Crystal  Space group  Method  Hole–LO-phonon Fröhlich coupling α<sub>h</sub>
Nd<sub>3</sub>InO<sub>6</sub> (neodymium indium oxide)  Pnnm  ML-DFT (r2SCAN)  4.6
Dy<sub>4</sub>MgS<sub>7</sub> (dysprosium magnesium sulfide)  C2/m  ML-r2SCAN+rVV10 and r2SCAN  2.06